Neural-network predictions (not calculations)

ML-r²SCAN+rVV10 gives orthorhombic Ge9Mo8Au14Se28S7 (I222) a lattice contribution to the thermal conductivity at 300 K (directional average, single isotope per element, r2SCAN + BTE) of 0.8 W/m·K.